# Properties predicted by machine learning for possibly hypothetical materials

compound, theory, remark, low-frequency dielectric constant
amorphous Te86Sr14 oxide, ML-r²SCAN, a learned potential made the glass, 21.0
non-crystalline NbTaAlTiOx (Nb:Ta:Al:Ti = 38:23:20:19), ML-r²SCAN, a learned potential made the glass, 18.8